Rough figures, taken from calculations and perturbed at random.

Our approximate DFT (r2SCAN) estimate of the segregation energy per defect for a Σ3(112) grain boundary in Cu with O in hole 1 and O in hole 2 and O for its tight atom is -1.17 eV.
The segregation energy per defect that approximate r2SCAN (Ansatz) assigns to a Σ5(210) grain boundary in cobalt with sulfur segregated to interstitial site 1 is about -2.18 eV.
Modelling a Σ5(310) W grain boundary with B at interstitial sites 1 and 2 with approximate LDA (VASP, on a learned potential's structure), one finds that the segregation energy per defect is about -3.4 eV.
The segregation energy per defect that approximate r2SCAN (VASP, on a learned potential's structure, cutoff ev: 450, mesh ang: 32, semicore: True) assigns to the Mo Σ11(332) GB with O substituted at its most open site and S at its most compressed site is -1.81 eV.
For the segregation energy per defect of the Co Σ5(310) GB with S_i (site 1) + B_i (site 3), approximate r2SCAN (Ansatz) yields about -1.8 eV.
